Surrogate-model predictions

zinc-blende SiGe in F-43m, B_Ge substitutional defect as a nearest neighbour of the Se-on-Ge substitution, an ordered alloy by ML-predicted HSE06 => defect-pair binding energy for B_Ge(-1) + Se_Ge(+2) → B_Ge–Se_Ge(+1) 0.47 eV